Estimated by a model fitted to DFT

## wurtzite AlN, Mn substituting for Al immediately neighbouring a single H interstitial
surrogate HSE06 results
binding energy with the Fermi level at the valence band's top: -1.01 eV

## α-Al2O3, missing Al atom paired with an extra, interstitial O atom
ML-predicted HSE06 results
binding energy associated with v_Al(+2) + O_i(+1) → v_Al–O_i(+3): 1.71 eV

## diamond cubic Si, Cr_i-Cr_i pair
ML-predicted HSE06 results
E_B (neutral): 0.98 eV

## ferroelectric orthorhombic HfO2, P_Hf-Si_Hf complex
ML-estimated HSE06 results
binding energy (positive if they attract) (P_Hf(+1) + Si_Hf(+1) → P_Hf–Si_Hf(+2)): 0.81 eV

## cuprite Cu₂O (Pn3̄m), vanadium hopping between interstitial positions, 3+ charge state
ML-estimated HSE results
migration barrier: 0.74 eV

## β-SiC, B on the C sublattice adjacent to a single Be atom replacing Si
surrogate HSE06 results
binding energy of the +3 complex: 2.69 eV

## rhombohedral LaAlO3, Zn_La substitutional defect as a nearest neighbour of Ba on the Al sublattice
ML-predicted HSE06 results
complex binding energy, Ba_Al(+1) + Zn_La(+1) → Ba_Al–Zn_La(+2): 1.66 eV

## zinc-blende ZnTe, Ga on the Zn sublattice in the first coordination shell of substitutional La on the Zn site
surrogate HSE06 results
equilibrium binding energy at mid-gap: -0.14 eV

## monoclinic ZrO2, complex of tungsten replacing a zirconium atom and a fluorine interstitial
ML-predicted HSE06 results
binding energy for W_Zr(-1) + F_i(-1) → W_Zr–F_i(-2): -0.05 eV

## β-Si3N4, nearest-neighbour pair of substitutional Sn on the Si site and Be occupying one Si site
ML-estimated HSE06 results
remark: shallow levels aren't counted
thermodynamic charge transition level (-1/-2) from the valence band: 1.57 eV

## CdTe (F-43m), interstitial N diffusion, zinc-blende, charge -2
surrogate HSE06 results
energy barrier for diffusion (excluding formation): 1.08 eV

## bulk hexagonal BN, Bi interstitial [+3]
ML-estimated r2SCAN results
migration barrier: 0.72 eV